Surrogate-model predictions

Ta2N(10-10)/HfSi(210) interface by ML-predicted r2SCAN+rVV10 → work of separation 3.82 J/m²
TiRu(111)/BaCu2O2(100) interface by ML-predicted r2SCAN+rVV10 (remark: this method failed a lab check: work of separation) → work of separation 2.8 J/m²
Ta3B2(100)/CaS(100) interface by ML-predicted r2SCAN+rVV10 (remark: this method failed a lab check: work of separation) → work of separation 1.15 J/m²
R3m Sb2TeSe2(0001) on I4/mmm Sr4P2O(101) by ML-predicted r2SCAN+rVV10 → work of separation 0.61 J/m²
Cr3C2(001)/Cu2ZnSiTe4(001) interface by ML-predicted r2SCAN+rVV10 (remark: this method failed a lab check: work of separation) → work of separation 1.94 J/m²
Lu(10-10)/Nb5N6(10-12) interface by ML-predicted r2SCAN+rVV10 → work of separation 4.09 J/m²
Ti(0001)/InF3(0001) interface by ML-predicted r2SCAN+rVV10 (remark: this method failed a lab check: work of separation) → work of separation 4.29 J/m²
Ti3SiC2(0001)/NdCd(111) interface by ML-predicted r2SCAN+rVV10 → work of separation 3.29 J/m²
TiRe(100)/YCuS2(100) interface by ML-predicted r2SCAN+rVV10 (remark: this method failed a lab check: work of separation) → work of separation 1.98 J/m²
CoAl(110) on a polar orthorhombic hafnia-structured ZrO2(100) substrate by ML-predicted r2SCAN+rVV10 (remark: this method failed a lab check: a work of adhesion's change between two substrates) → work of separation 1.51 J/m²
Fm-3m K2Te(111) on P-3m1 SrMg2Bi2(0001) by ML-predicted r2SCAN+rVV10 → work of separation 0.39 J/m²
CuAl2(110)/fcc Co(100) interface by ML-predicted r2SCAN+rVV10 → work of separation 4.02 J/m²